Machine-learning estimates for known or invented materials (not calculations):

an ML model of the study of adsorption in HSE06+D4 (starting from r2SCAN's structures) run on Ag2Pt2W3 in I4/m, (100) face finished: hydrogen adsorption energy E_ads at the HSE06-D4 level = -0.70 eV
ML-HSE06 run on K3CrF6 in P1 finished: ion-clamped dielectric constant = 2.00
ML-r²SCAN run on InHf2(PO4)3 in R3 finished: isotope-pure κph at T = 300 K, averaged over directions (BTE, r2SCAN) = 0.96 W/(m·K)
ML-r²SCAN run on Ba2Sr6Mg7Pd in C2/m, (51-1) surface finished: DFT-r2SCAN adsorption energy of atomic hydrogen = -0.72 eV
ML-DD-RSH-CAM run on BaAl(BO3)F2 (BABF) in P-62c, Be on the B site (remark: further charges may be stable) finished: (1-/0) thermodynamic transition level above the valence band edge = 3.31 eV
ML-HSE06 run on Rb3K2NpO6 in C2/m finished: predicted Eg = 3.33 eV
ML-r2SCAN+rVV10 run on WB(001)/hexagonal MoS2(0001), lattice match 2 (remark: this method failed a lab check) finished: work of separation = 0.82 J/m2
ML-HSE06+SOC run on GaAs0.4375Sb0.5625/GaAs0.0625Sb0.9375 on In0.375Al0.625Sb(001) (remark: this method failed a lab check) finished: VBM of GaAs0.4375Sb0.5625 relative to GaAs0.0625Sb0.9375 = -0.02 eV
ML-HSE06+SOC run on In0.1875Al0.8125Sb/Hg0.5Cd0.5Se0.625Te0.375 heterojunction on a (110) GaSb substrate (remark: this method failed a lab check) finished: CBM of Hg0.5Cd0.5Se0.625Te0.375 relative to In0.1875Al0.8125Sb = -1.30 eV
ML-HSE06 run on NiAuIn2 in Fm-3m finished: predicted Eg = 0.00 eV
ML-r²SCAN run on Dy3Au3P4 in I-4 finished: ion-clamped dielectric constant = 19.0
ML-r²SCAN run on Rh15Co in Pm-3m finished: predicted Eg = 0.00 eV
ML-RPBE run on ZrCu3 in P63/mmc, (10-10) face finished: CO adsorption energy (RPBE) = -1.48 eV
ML-r²SCAN run on Ba3La8Zn15Ir10Au in P-3m1, (01-12) face finished: surface energy per unit area = 0.92 J/m2
ML-r²SCAN run on Sr2Sc2O5 in Pbam finished: electron effective mass m* = 1.08 m0
ML-r2SCAN with HSE06 band edges run on CdS(0001)/TiCu interface (remark: this method failed a lab check) finished: electron injection barrier = -0.22 eV
ML-r2SCAN+rVV10 run on 1L ZrS3 supported on Ag(110) finished: ideal work of separation (unrelaxed) = 0.76 J/m2
ML-r²SCAN run on YFe2Si2 in I4/mmm, (103) face finished: work function = 3.97 eV
ML-r2SCANh run on cubic hafnium tungstate (remark: without LO-TO splitting) finished: highest Γ-point phonon frequency = 1078 cm-1
ML-r²SCAN run on amorphous W-Si-B-H (25 at.% Si, 17 at.% B and 14 at.% H, balance W, 1.827 g/cc) (remark: a learned potential made the glass) finished: DC dielectric constant = 15.8
ML-r2SCAN with hybrid band edges run on a-Ti0.9Hf0.1O1.22N0.52 in contact with 4H-SiC (remark: a learned potential made the glass; this method failed a lab check) finished: CBM of Ti0.9Hf0.1O1.22N0.52 relative to 4H-SiC = -0.83 eV
ML-r²SCAN run on film of largely disordered Zn3Os on a-HfSiO4, interfacial oxygen 4.5 nm⁻² (remark: a learned potential made the glass) finished: work of separation W_sep without relaxation = 1.82 J/m2
ML-r2SCAN and HSE06 run on Cu3Ga2(SO3)6 in P21/c finished: static relative permittivity = 7.1
ML-r2SCAN+rVV10 with HSE06 band edges run on Fe(110)/PbO(001) (litharge structure) interface finished: electron injection barrier = 0.56 eV
ML-r²SCAN run on K2AuGa in Ia-3d finished: plasma energy = 2.46 eV
ML-r2SCAN+rVV10 run on C16H28Cu4I4N4O2Te2 in P-1 finished: electron effective mass m* = 4.2 m0
ML-r²SCAN run on La5Si2Bi2 in P21/c finished: plasma energy = 1.21 eV
ML-HSE06 run on SrLu2Br8 in C2/m finished: predicted Eg = 4.80 eV
ML-r²SCAN run on K2TiO3 (potassium metatitanate) in P-3m1, at 300 K finished: lattice thermal conductivity κ_pure of isotopically pure material = 2.68 W/(m·K)
ML-r²SCAN run on Zr4InCo3PtAu3 in R3m finished: plasma energy = 2.15 eV
ML-r2SCAN+rVV10 run on Sc2Au3P4 in P4/mmm finished: bulk modulus B = 113 GPa
ML-r2SCAN+rVV10 run on Sb2SiS6 in P-4, at 300 K finished: lattice thermal conductivity κ_pure of isotopically pure material = 1.19 W/(m·K)